# Estimates from a network trained on simulations for real and hypothetical materials (not simulated directly)

crystal; space group; system; method; result
Sr3HfSiGeO9; P-6; -; ML-r²SCAN shifted to the HSE06 gap; theoretical maximum power conversion efficiency of a 0.5 μm thick solar cell from direct absorption 0.0 %
SrSc6Sn2Se12; I-4, No. 82; temp. 300 K; ML-r²SCAN+rVV10; 90% quantile of the κL-weighted phonon frequency distribution 141 cm⁻¹
Sn2Al13; P-1; -; ML-DFT (r2SCAN); reflectivity (450 nm) 89.6 %
ordered TiGe0.2Si0.8; P4/mmm, No. 123; -; ML-DFT (r2SCAN); imaginary part of the dielectric constant due to interband transitions at 1.5 eV 24.3
Pt2Y3; Fdd2, No. 43; -; ML-DFT (r2SCAN); ρ0λ along the best axis 24.1 ×10⁻¹⁶ Ω m²
KNa2InF6; P21/c; -; ML-DFT (r2SCAN); polaronic electron mass 2.39 m₀
Ge3Pt4Sb; P4/mmm, No. 123; -; ML-DFT (r2SCAN); cohesive energy Ec 4.98 eV atom⁻¹
Ca2CdP2; Cmc21; -; ML-r²SCAN shifted to the HSE06 gap; real refractive index (589 nm) 3.29